In place of calculations or measurements, all entries below give a machine-learned model's estimate of what the named method would yield. Some random noise has been added.

The work of separation after relaxation for Ti (0001) on LaScO3 (010) (orthorhombic perovskite structure) with 12.2 atoms of Mg per square nanometre trapped beneath the film (remark: this method failed a lab check: a work of adhesion's change between two substrates), according to ML-estimated r2SCAN+rVV10, is 1.93 J/m^2.
In the case of the Te-C pair (Te_O–C_O) in rutile SnO2, the binding energy of the complex (energy cost of separating the pair) for neutral pair from neutral constituents from ML-estimated HSE06 is 1.7 eV.
For the binding energy (positive if they attract) (between neutral defects) of interstitial Cu next to interstitial S in diamond cubic Si (Fd-3m), ML-estimated HSE06 yields 1.0 eV.
The ML-estimated r2SCAN prediction for the segregation energy (minimum dopant energy over interface sites minus its energy within the semiconductor) of interstitial vanadium at the Zr5Ge3/Si (100) interface (remark: an idealized interface) is about -2.77 eV.
For an adsorbed Ta atom immediately neighbouring La on the Mo sublattice in 1L MoS2 (remark: all defects neutral), the ML-estimated HSE06 pairwise binding energy is 1.0 eV.
ML-estimated HSE06 predicts the E_b for neutral defects (positive means attraction) for the Ru–N complex (Ruᵢ–N_{Ge}) in zinc-blende GeSi (F4̄3m, #216, ordered mixed crystal) to be about 1.8 eV.
Evaluating the E<sub>bind</sub> for neutral pair from neutral constituents (energy cost of separating the pair) for a defect pair of Mo in an interstitial position and a substitutional La impurity in Si (elemental silicon) with ML-estimated HSE06 gives 2.5 eV.
The interfacial dopant segregation energy for the NiGe (MnP type)/Si (100) heterointerface hosting an interstitial Na atom (remark: an idealized interface), according to ML-estimated r2SCAN, is -1.6 eV.
Modelling a W–Mn defect pair (W_i–Mn_Ti) in anatase TiO2 (I41/amd) with ML-estimated HSE06, one finds that the E_bind for neutral defects (positive if bound) is 3.8 eV.
The ML-estimated r2SCAN+rVV10 number for the impurity-modified work of separation of an overlayer of CuAu (101) on SiC (10-10) (4H structure) with Cl impurities at 3.2e14 cm⁻² at the buried interface (remark: this method failed its lab check) is 1.27 J/m^2.
ML-estimated HSE06 binding energy (neutral defects, energy released on pairing) for the complex formed by a Mg atom occupying a Ge lattice site and a Pt atom occupying a Ge lattice site in zinc-blende Si$_{0.5}$Ge$_{0.5}$ (an ordered alloy): 0.6 eV.
[ML-estimated r2SCAN] The segregation energy per dopant atom for a-Y0.6B0.4O1.5 on Si (100) with one Ta atom in an interstitial position at the interface (remark: an idealized interface; a learned potential made the glass) is 0.10 eV.
For reference, the ML-estimated r2SCAN interface segregation energy (lowest-energy interface site minus semiconductor bulk site) for S occupying one Si site in the interfacial region of CoSi/Si (111) (remark: an idealized interface) is -1.7 eV.
The ML-estimated HSE06 number for the complex binding energy (energy cost of separating the pair) for neutral defects of the Ti-Zr pair (Ti_i–Zr_Al) in theta-Al2O3 is 0.26 eV.
We consider the Hf-Nb pair (Hf_Ge–Nb_Ge) in zinc-blende SiGe (alloy with ordered site occupancy), for which the ML-estimated HSE06 complex binding energy (neutral pair from neutral constituents, energy released on pairing) is 0.9 eV.
As for the TiPt8/SiGe (110) interface with substitutional Sb (remark: an idealized interface), the dopant segregation energy with ML-estimated r2SCAN comes out at -0.83 eV.
For the binding energy of the complex (energy cost of separating the pair) for neutral pair from neutral constituents of a Ge monovacancy complexed with an interstitial Au atom (V_Ge–Au_i) in α-quartz GeO2 (P3121), ML-estimated HSE06 yields 5.92 eV.
With exchange and correlation described by ML-estimated r2SCAN+rVV10, the work of separation (relaxed separated slabs minus the joined interface, per unit area, with the impurity on its preferred side) for a film of Pb (001) on B-terminated NbB2 (0001) (aluminium diboride structure) with 4.0 atoms of Cl per square nanometre at the interface (remark: this method has passed no lab check, and failed one on pairs that react) is 1.2 J/m^2.
